## C2SnO5 (space group Cmcm)
ML-hybrid DFT (HSE06) results
real part of the refractive index: 1.7